Estimated by a model fitted to DFT

estimated r²SCAN+rVV10 run on Zr₂Ni (110)/Hf (101̄0) interface finished: work of separation = 3.52 J/m²
estimated r²SCAN+rVV10 run on Mo₅Si₃ (100)/Zn (101̄0) interface finished: work of separation = 3.26 J/m²
estimated r²SCAN+rVV10 run on R-3m RbDyO2(0001) on Fm-3m Cs2GeF6(110) finished: work of separation = 0.29 J/m²
estimated r²SCAN+rVV10 run on LaCu₂ (0001)/SnSb₂Te₄ (0001) interface (remark: this method failed a lab check: work of separation) finished: work of separation = 1.75 J/m²
estimated r²SCAN+rVV10 run on HfMo₂ (100)/LaRh₂ (100) interface finished: work of separation = 5.3 J/m²
estimated r²SCAN+rVV10 run on Ta₂C (101̄0)/CuAl₂ (211) interface finished: work of separation = 3.99 J/m²
estimated r²SCAN+rVV10 run on cubic ZrO₂ (110)/SrZn₂P₂ (0001) interface finished: work of separation = 1.24 J/m²
estimated r²SCAN+rVV10 run on Fm-3m Au(110) on R-3c AlF3(10-11) (remark: this method failed a lab check: work of separation) finished: work of separation = 0.32 J/m²
estimated r²SCAN+rVV10 run on Pt₂B (0001)/Rb₂Te (111) interface (remark: this method failed a lab check: work of separation) finished: work of separation = 0.98 J/m²
estimated r²SCAN+rVV10 run on BaAg₂ (112)/hexagonal C (0001) interface finished: work of separation = 0.56 J/m²
estimated r²SCAN+rVV10 run on TiRe (100)/Nb₄N₅ (100) interface finished: work of separation = 4.05 J/m²
estimated r²SCAN+rVV10 run on AlF₃ (112̄0) covered by Sr (111) (remark: this method failed a lab check: a work of adhesion's change between two substrates) finished: work of separation = 0.64 J/m²
estimated r²SCAN+rVV10 run on ZrW₂ (111)/Ag (100) interface finished: work of separation = 3.18 J/m²
estimated r²SCAN+rVV10 run on NaCl (110) covered by Mg (0001) (remark: this method failed a lab check: a work of adhesion's change between two substrates) finished: work of separation = 0.33 J/m²
estimated r²SCAN+rVV10 run on CuS (0001)/K₂Te (111) interface (remark: this method failed a lab check: work of separation) finished: work of separation = 0.42 J/m²
estimated r²SCAN+rVV10 run on Pd₂Ge (112̄1)/Ta₅Si₃ (110) interface finished: work of separation = 3.8 J/m²